Machine-learning estimates, not calculations

According to ML-HSE, B_N–Hf_B in hexagonal BN has an Eb (isolated defects minus complex) for neutral pair from neutral constituents of 2.77 eV.

At the ML-HSE level, Cu_i–Cu_i in monoclinic HfO2 shows an Eb (isolated defects minus complex) for Cu_i^+ + Cu_i^+ ⇌ (Cu_i–Cu_i)^2+ of 0.14 eV.

At the ML-predicted HSE level, Pt_Si–S_C in 4H-CSi (P63mc) shows an Eb (isolated defects minus complex) for Pt_Si^2- + S_C^+ ⇌ (Pt_Si–S_C)^- of 2.97 eV.

At the surrogate HSE level, Ga on Ti's site next to Zn on Ti's site in rutile TiO2 (P42/mnm) shows an Eb (isolated defects minus complex) for neutral pair from neutral constituents of 0.49 eV.